CsNbO(MoO4)2 in F222; ML-hybrid DFT (HSE06); predicted VBM–CBM gap: 3.79 eV
Rb3Sb2Cl9 in Pnma; ML-DD-RSH-CAM with r2SCAN's spin-orbit coupling; predicted VBM–CBM gap: 4.46 eV
Sn49C17P10 in C2/m; ML-hybrid DFT (HSE06); predicted VBM–CBM gap: 0.00 eV
Y11Ir5O28 in P1; ML-hybrid DFT (HSE06); predicted VBM–CBM gap: 1.00 eV
Ag3H12ICl2 in C2221; ML-hybrid DFT (HSE06); predicted VBM–CBM gap: 3.86 eV
Li2MgSiSe4 in Pmn21; ML-hybrid DFT (HSE06); predicted VBM–CBM gap: 3.60 eV
BaZrPd2Sb2 in P-3m1; ML-hybrid DFT (HSE06); predicted VBM–CBM gap: 0.00 eV
Ba2GaO3F in Pccn; ML-hybrid DFT (HSE06); predicted VBM–CBM gap: 5.14 eV
Ca5V2S8 in Pmn2_1; ML-hybrid DFT (HSE06); predicted VBM–CBM gap: 1.88 eV
Y7Mn8BiTe8O48 in P-1; ML-hybrid DFT (HSE06); predicted VBM–CBM gap: 2.83 eV
La2MgH3Pb3Se5S2 in Pm; ML-hybrid DFT (HSE06); predicted VBM–CBM gap: 1.01 eV
RbAl6Si2F27 in P-6m2; ML-hybrid DFT (HSE06); predicted VBM–CBM gap: 9.48 eV
K3SmAs2S8 in C2/c; ML-DD-r2SCANH with spin-orbit coupling (remark: 4f levels left out); predicted VBM–CBM gap: 3.63 eV
Cd3Al2Ge3O12 in P-4m2; ML-hybrid DFT (HSE06); predicted VBM–CBM gap: 3.84 eV
AgCuZnSiTe4 in Pc; ML-hybrid DFT (HSE06); predicted VBM–CBM gap: 1.53 eV
ZrCe3O8 in P2/c; ML-hybrid DFT (HSE06); predicted VBM–CBM gap: 3.50 eV